Estimates, from a fitted model

Columns: ML-estimated melting point [K]; ML-estimated Debye temperature θ_D [K]; ML-estimated bulk modulus [GPa]; ML-estimated formation enthalpy [eV per atom]; ML-estimated Young's modulus E [GPa]
Mo57Pt13 is 2100, 355, 290, -0.08, 274
PtSTa is 1700, 254, 180, -0.72, 162
WSeBr4 is 520, 117, 12, -0.52, 18.6
CdWN2 is 1800, 382, 220, -0.31, 265
Y4TiO8 is 2500, 515, 150, -3.80, 197
InCl3 is 680, 166, 13, -1.40, 20.0
SmAgSe2 is 1400, 209, 56, -1.38, 62
HfMn2Sn is 1600, 310, 110, -0.31, 153
PbCl5 is 330, 123, 10, -0.62, 12.9
LuCu3 is 1200, 253, 100, -0.23, 104
Rb3V2AgSe12 is 830, 152, 19, -0.71, 21.5
K3TbI6 is 900, 116, 11, -1.67, 14.5
Ni0.1Hf0.9 is 1800, 193, 100, -0.13, 104
YbNiBi (space group Pnma) is 1400, 189, 80, -0.61, 83
GaC is 1500, 537, 130, 0.21, 222
Cs2KSb is 840, 124, 14, -0.54, 16.2